crystal  theory  remark  conduction band offset (barrier for electrons) [eV]
4H-SiC with an amorphous Dy0.8Al0.2O1.5 overlayer  ML-r2SCAN with hybrid band edges  a learned potential made the glass; this method failed a lab check; 4f levels left out  0.20